Crystal  Symmetry  Theory  Result
V₂AlSb₃  P4̄m2, #115  ML-r2SCAN  reflectivity for light of wavelength 650 nm 50.8 %
Cu₃Ge₂Bi₃As₄Se₁₂S₆  P2₁, #4  ML-r2SCAN+rVV10 and r2SCAN  hole-polaron mass m_pol 2.07 m_0
CaF₃Au₄  P4/mmm, #123  ML-r2SCAN  imaginary part of the dielectric function at 633 nm 4.5
Cu₃MoO₅  Pca2₁, #29  ML-r2SCAN  mass density 5.74 g/cm³